Estimates for ideal, clean interfaces

{"compound": "PdHg (110) grown on TaNi2 (001)", "method": "surrogate r2SCAN+rVV10", "interfacial work of separation [J/m^2]": 3.01}
{"compound": "ThP (100) grown on Hf2Ge (211)", "method": "surrogate r2SCAN+rVV10", "interfacial work of separation [J/m^2]": 2.04}
{"compound": "P4/mmm MnAl(201) on Fm-3m Cu(100)", "method": "surrogate r2SCAN+rVV10", "interfacial work of separation [J/m^2]": 3.04}
{"compound": "Ru (0001) on LaScO3 (001)", "method": "surrogate r2SCAN+rVV10", "remark": "this method failed a lab check: a work of adhesion's change between two substrates", "interfacial work of separation [J/m^2]": 1.76}